Calculated results with some random noise added

The C monovacancy and the Ge-on-Si substitution side by side in 4H-SiC was studied in approximate HSE06, where its binding energy associated with Ge_Si(0) + v_C(-2) → Ge_Si–v_C(-2) equals 0.52 eV.
Within approximate HSE06, S on O's site next to Zr on Hf's site in monoclinic HfO2 is found to have an energy released by the reaction S_O(0) + Zr_Hf(0) → S_O–Zr_Hf(0) of -0.09 eV.